Estimates from a network trained on simulations for known or invented materials (not first-principles results):

amorphous Ag14Ge20Si9S57 by ML-r2SCAN (remark: a learned potential made the glass) → static dielectric constant 11
amorphous Sn12Ge33Se55 by ML-r2SCAN (remark: a learned potential made the glass) → static dielectric constant 22
amorphous 48.5Al2O3-48.5ZrO2-3Nb2O5 (mol%) by ML-r2SCAN (remark: a learned potential made the glass) → static dielectric constant 14
amorphous 56ZrO2·23SiO2·21HfO2 by ML-r2SCAN (remark: a learned potential made the glass) → static dielectric constant 17
amorphous B0.42Si0.33Y0.25O1.19N0.316 by ML-r2SCAN (remark: a learned potential made the glass) → static dielectric constant 8
amorphous 26.6In2O3-38ZrO2-35.4HfO2 (mol%) by ML-r2SCAN (remark: a learned potential made the glass) → static dielectric constant 19
amorphous 50.6SnO2-22.7Ga2O3-19.5ZnO-7.1Al2O3 (mol%) by ML-r2SCAN (remark: a learned potential made the glass) → static dielectric constant 13
amorphous Ge48Hf38Ta14 oxide by ML-r2SCAN (remark: a learned potential made the glass) → static dielectric constant 12